Within ML-r²SCAN+rVV10, the (210) Cu₂NiGe surface (F4̄3m) is found to have a surface energy of 1.67 J/m².